Estimated by a model fitted to DFT

Compound, Symmetry, System, Functional, Result
2H-WSe2, P63/mmc, S on Se's site next to Sc on W's site, ML-predicted hybrid DFT (HSE06), binding energy of the complex (positive if bound) for E_F at the CBM 0.16 eV
baddeleyite (zirconia), -, nearest-neighbor Ca_Zr–Cr_i pair, ML-estimated hybrid DFT (HSE06), binding energy of the complex (positive if bound) for neutral defects 5.47 eV
indium phosphide, -, nearest-neighbor Hf_In–Ni_i pair, ML-estimated hybrid DFT (HSE06), binding energy of the complex (positive if bound) for Hf_In• + Ni_i• ⇌ (Hf_In–Ni_i)•• -0.29 eV
α-Al2O3, R-3c, As on O's site next to interstitial Li, estimated hybrid DFT (HSE06), binding energy of the complex (positive if bound) for neutral defects 5.23 eV
h-boron nitride, -, nearest-neighbor C_i–Na_i pair, ML-estimated hybrid DFT (HSE06), binding energy of the complex (positive if bound) for neutral defects 3.52 eV
monoclinic gallium oxide, -, nearest-neighbor Se_O–Ga_i pair, ML-hybrid DFT (HSE06), binding energy of the complex (positive if bound) for E_F at the CBM 0.34 eV
magnesium oxide, -, nearest-neighbor Se_O–Ti_Mg pair, ML-estimated hybrid DFT (HSE06), binding energy of the complex (positive if bound) for neutral defects 0.51 eV
gallium arsenide, -, nearest-neighbor Vac_As–Cr_i pair, ML-hybrid DFT (HSE06), binding energy of the complex (positive if bound) for Vac_As× + Cr_i• ⇌ (Vac_As–Cr_i)• 1.72 eV
rutile titanium dioxide, -, nearest-neighbor Vac_Ti–C_i pair, ML-estimated hybrid DFT (HSE06), binding energy of the complex (positive if bound) for Vac_Ti′′′′ + C_i•••• ⇌ (Vac_Ti–C_i)× 2.9 eV
4H-silicon carbide, -, nearest-neighbor Al_Si–F_C pair, ML-hybrid DFT (HSE06), binding energy of the complex (positive if bound) for Al_Si′ + F_C••• ⇌ (Al_Si–F_C)•• 2.29 eV
HZO, "Pc, no. 7", "nearest-neighbor W_Hf–Cr_i pair, ordered alloy structure", ML-predicted hybrid DFT (HSE06), binding energy of the complex (positive if bound) for W_Hf•• + Cr_i••• ⇌ (W_Hf–Cr_i)••••• -0.55 eV
gallium nitride, -, nearest-neighbor Al_Ga–Mn_i pair, estimated hybrid DFT (HSE06), binding energy of the complex (positive if bound) for Al_Ga× + Mn_i• ⇌ (Al_Ga–Mn_i)• 0.08 eV